Estimates from a network trained on simulations for real and hypothetical materials (not simulated directly).

I-42m Cu<sub>2</sub>CdSnTe<sub>4</sub> (101) with an I4<sub>1</sub>/amd BaCu<sub>2</sub>O<sub>2</sub> (001) overlayer
functional: ML-r²SCAN+rVV10 with HSE06 band edges
hole barrier from BaCu<sub>2</sub>O<sub>2</sub> into Cu<sub>2</sub>CdSnTe<sub>4</sub>: -0.62 eV

P2<sub>1</sub>/c La<sub>2</sub>SiO<sub>5</sub> (100) with an I4/mcm KN<sub>3</sub> (112) overlayer
functional: ML-r²SCAN+rVV10 with HSE06 band edges
hole barrier from KN<sub>3</sub> into La<sub>2</sub>SiO<sub>5</sub>: 0.55 eV

Fm-3m MgO (100) with a R-3m KPrO<sub>2</sub> (0001) overlayer
functional: ML-r²SCAN+rVV10 with HSE06 band edges
remark: 4f levels left out
hole barrier from KPrO<sub>2</sub> into MgO: 3.87 eV

P31c Si<sub>3</sub>N<sub>4</sub> (10-10) with a P4/n SrBr<sub>2</sub> (001) overlayer
functional: ML-r²SCAN+rVV10 with HSE06 band edges
hole barrier from SrBr<sub>2</sub> into Si<sub>3</sub>N<sub>4</sub>: -0.65 eV

P2<sub>1</sub>/c NdCuS<sub>2</sub> (001) with a P-3m1 Ge<sub>2</sub>Sb<sub>2</sub>Te<sub>5</sub> (0001) overlayer
functional: ML-r²SCAN+rVV10 with HSE06 band edges
remark: 4f levels left out
hole barrier from Ge<sub>2</sub>Sb<sub>2</sub>Te<sub>5</sub> into NdCuS<sub>2</sub>: 0.85 eV

P6<sub>3</sub>/mmc K<sub>3</sub>Sb (10-11) with a P4<sub>2</sub>/mcm AgTaF<sub>6</sub> (102) overlayer, coincidence cell 2
functional: ML-r²SCAN+rVV10 with HSE06 band edges
hole barrier from AgTaF<sub>6</sub> into K<sub>3</sub>Sb: -3.69 eV

R-3c Al<sub>2</sub>O<sub>3</sub> (0001) with a Pbam PbZrO<sub>3</sub> (001) overlayer
functional: ML-r²SCAN+rVV10 with HSE06 band edges
hole barrier from PbZrO<sub>3</sub> into Al<sub>2</sub>O<sub>3</sub>: 1.24 eV

F-43m CdTe (100) with a F-43m CdSe (110) overlayer
functional: ML-r²SCAN+rVV10 with HSE06 band edges
hole barrier from CdSe into CdTe: -0.52 eV

P4<sub>2</sub>/mnm MgF<sub>2</sub> (100) with an I-42d AgGaTe<sub>2</sub> (110) overlayer
functional: ML-r²SCAN+rVV10 with HSE06 band edges
hole barrier from AgGaTe<sub>2</sub> into MgF<sub>2</sub>: 6.19 eV

F-43m GaAs (110) with a P3<sub>1</sub>21 BeF<sub>2</sub> (10-11) overlayer
functional: ML-r²SCAN+rVV10 with HSE06 band edges
hole barrier from BeF<sub>2</sub> into GaAs: -6.91 eV

P4/nmm NdOCl(001) on C2/c Y2MoO6(110)
functional: ML-r²SCAN+rVV10 with HSE06 band edges
remark: 4f levels left out
hole barrier from NdOCl into Y<sub>2</sub>MoO<sub>6</sub>: -0.19 eV

I4/mmm SrO<sub>2</sub> (001) with a Fm-3m SrCl<sub>2</sub> (111) overlayer
functional: ML-r²SCAN+rVV10 with HSE06 band edges
hole barrier from SrCl<sub>2</sub> into SrO<sub>2</sub>: -1.44 eV

I-42m Cu2ZnSiTe4(110) on P63mc AlN(11-20)
functional: ML-r²SCAN+rVV10 with HSE06 band edges
hole barrier from Cu<sub>2</sub>ZnSiTe<sub>4</sub> into AlN: 2.12 eV

Pm-3m Na<sub>3</sub>OCl (100) with a Fm-3m K<sub>2</sub>O (110) overlayer
functional: ML-r²SCAN+rVV10 with HSE06 band edges
hole barrier from K<sub>2</sub>O into Na<sub>3</sub>OCl: 1.16 eV

P21/m In6S7(001) on R-3m BaSiF6(10-10)
functional: ML-r²SCAN+rVV10 with HSE06 band edges
hole barrier from In<sub>6</sub>S<sub>7</sub> into BaSiF<sub>6</sub>: 5.34 eV

F-43m InAs(111)A on Fm-3m NiO(100)
functional: ML-r²SCAN+rVV10 with HSE06 band edges
hole barrier from InAs into NiO: 1.72 eV